Estimates for ideal, clean interfaces

We ran ML-predicted r2SCAN+rVV10 on hexagonal VP(10-10) on cubic TaRuSb(100) (remark: this method failed a lab check: work of separation) and found that its ideal work of separation is 2.82 J m⁻². When hexagonal Ti2AlN(0001) on trigonal SiO2(10-10) is calculated with ML-predicted r2SCAN+rVV10 (remark: this method failed a lab check: work of separation), the ideal work of separation is 3.91 J m⁻².